Estimates for ideal, clean interfaces

With surrogate r2SCAN+rVV10, we obtain for a P6<sub>3</sub>/mcm Ti<sub>5</sub>Si<sub>3</sub> (0001)/P6<sub>3</sub>/mmc CuS (0001) junction a work of interfacial separation of 3.87 J/m^2.
Calculations on a P-3m1 TiTe<sub>2</sub> (0001)/P6<sub>3</sub>/mmc BN (0001) junction with surrogate r2SCAN+rVV10 (remark: this method failed a lab check: work of separation) yield a work of interfacial separation of 0.33 J/m^2.
Calculations on a Pm-3m Ti<sub>3</sub>AlC (100)/I4/mmm In (110) junction with surrogate r2SCAN+rVV10 yield a work of interfacial separation of 2.09 J/m^2.
With surrogate r2SCAN+rVV10, we obtain for a Pm-3m ScRh<sub>3</sub> (111)/Fm-3m LaSb (100) junction a work of interfacial separation of 2.37 J/m^2.
Calculations on a R-3m MoB<sub>2</sub> (10-11)/I4<sub>1</sub>/amd ZrSiO<sub>4</sub> (110) junction with surrogate r2SCAN+rVV10 (remark: this method failed a lab check: work of separation) yield a work of interfacial separation of 1.67 J/m^2.
Calculations on a R-3m Bi<sub>4</sub>Se<sub>3</sub> (0001)/Im-3m Mo (100) junction with surrogate r2SCAN+rVV10 yield a work of interfacial separation of 2.8 J/m^2.
Calculations on a Fm-3m Au (111)/I4/m Zr<sub>5</sub>Te<sub>4</sub> (100) junction with surrogate r2SCAN+rVV10 yield a work of interfacial separation of 1.39 J/m^2.
With surrogate r2SCAN+rVV10, we obtain for P63/mmc Ru(0001) on Pm-3m VIr3(111) a work of interfacial separation of 6.25 J/m^2.
With surrogate r2SCAN+rVV10, we obtain for Pm-3m MgAg(110) on P-421m BaSe3(101) (remark: this method failed a lab check: work of separation) a work of interfacial separation of 1.41 J/m^2.
Calculations on a P4/mmm FeNi (001)/Pm-3m YbHg (100) junction with surrogate r2SCAN+rVV10 yield a work of interfacial separation of 2.58 J/m^2.
Calculations on a Pnma NiSi (011)/C2 Ni<sub>5</sub>Ge<sub>3</sub> (110) junction with surrogate r2SCAN+rVV10 yield a work of interfacial separation of 3.14 J/m^2.
Calculations on the Os (0001)/PbWO<sub>4</sub> (101) interface with surrogate r2SCAN+rVV10 (remark: this method failed a lab check: a work of adhesion's change between two substrates) yield a work of separation (WoS) of 0.88 J/m^2.
Calculations on a Pnnm CrB<sub>4</sub> (100)/I4/mcm BaTe<sub>2</sub> (101) junction with surrogate r2SCAN+rVV10 (remark: this method failed a lab check: work of separation) yield a work of interfacial separation of 2.33 J/m^2.
Calculations on a P6<sub>3</sub>/mmc MnSb (10-10)/Fd-3m Mg<sub>2</sub>GeO<sub>4</sub> (110) junction with surrogate r2SCAN+rVV10 (remark: this method failed a lab check: work of separation) yield a work of interfacial separation of 1.65 J/m^2.
Calculations on a P-43m Cu<sub>3</sub>TaS<sub>4</sub> (110)/P4<sub>2</sub>/mnm NiF<sub>2</sub> (100) junction with surrogate r2SCAN+rVV10 yield a work of interfacial separation of 0.62 J/m^2.
With surrogate r2SCAN+rVV10, we obtain for a P2<sub>1</sub>3 PdGa (100)/Pnma Co<sub>2</sub>Si (001) junction a work of interfacial separation of 3.11 J/m^2.
With surrogate r2SCAN+rVV10, we obtain for a Pbam Ca<sub>2</sub>SnO<sub>4</sub> (010)/P4mm BaTiO<sub>3</sub> (110) junction a work of interfacial separation of 1.86 J/m^2.
Calculations on a P4/nmm InBi (001)/Pm-3m MgPd (100) junction with surrogate r2SCAN+rVV10 yield a work of interfacial separation of 2 J/m^2.
With surrogate r2SCAN+rVV10, we obtain for a R-3m KSmS<sub>2</sub> (10-14)/P4/nmm SnO (001) junction a work of interfacial separation of 0.3 J/m^2.
Calculations on a P-6m2 MoC (10-10)/R-3m RbLaO<sub>2</sub> (0001) junction with surrogate r2SCAN+rVV10 (remark: this method failed a lab check: work of separation) yield a work of interfacial separation of 0.61 J/m^2.
With surrogate r2SCAN+rVV10, we obtain for a P6<sub>3</sub>/m Nb<sub>3</sub>S<sub>4</sub> (10-10)/P4/mbm YB<sub>4</sub> (001) junction a work of interfacial separation of 2.23 J/m^2.
Calculations on an I4/mmm ZrH<sub>2</sub> (101)/Pm-3m MgAu (110) junction with surrogate r2SCAN+rVV10 yield a work of interfacial separation of 1.75 J/m^2.
With surrogate r2SCAN+rVV10, we obtain for the Ti (0001)/CaWO<sub>4</sub> (112) interface (remark: this method failed a lab check: a work of adhesion's change between two substrates) a work of separation (WoS) of 2.32 J/m^2.
With surrogate r2SCAN+rVV10, we obtain for a Fm-3m Al (100)/Fm-3m NaCl (110) junction (remark: this method failed a lab check: work of separation) a work of interfacial separation of 0.31 J/m^2.
Calculations on a Fd-3m Ti<sub>2</sub>C (100)/Im-3m Na (100) junction with surrogate r2SCAN+rVV10 yield a work of interfacial separation of 0.89 J/m^2.
With surrogate r2SCAN+rVV10, we obtain for Pm-3m TiRu(100) on P21/c Ba2TiO4(001) (remark: this method failed a lab check: work of separation) a work of interfacial separation of 1.34 J/m^2.
With surrogate r2SCAN+rVV10, we obtain for P6/mmm NbB2(10-11) on Fm-3m Pt(110) a work of interfacial separation of 4.16 J/m^2.
With surrogate r2SCAN+rVV10, we obtain for a Fm-3m ZrN (100)/I-42d CuInSe<sub>2</sub> (110) junction (remark: this method failed a lab check: work of separation) a work of interfacial separation of 1.26 J/m^2.
Calculations on I4/mmm In(001) on Pnma MoGe2(001) with surrogate r2SCAN+rVV10 yield a work of interfacial separation of 2.5 J/m^2.
With surrogate r2SCAN+rVV10, we obtain for a P-4m2 Si<sub>3</sub>Ge (210) [diamond structure (310)]/I-42d AgGaSe<sub>2</sub> (110) junction a work of interfacial separation of 1.52 J/m^2.
Calculations on P63mc MoN(11-20) on P6/mmm NbB2(11-20) with surrogate r2SCAN+rVV10 yield a work of interfacial separation of 3.5 J/m^2.
With surrogate r2SCAN+rVV10, we obtain for the Hf (0001)/B-ended MgB<sub>2</sub> (0001) interface (remark: this method has passed no lab check, and failed one on pairs that react) a work of separation (WoS) of 7.71 J/m^2.